Calculated results with some random noise added

HfZrO4 in Pc, nearest-neighbour configuration of a single F atom replacing O and F at a site normally held by O, an ordered alloy; approximate HSE06; location of ε(+2/-2) above the valence band edge: 5.02 eV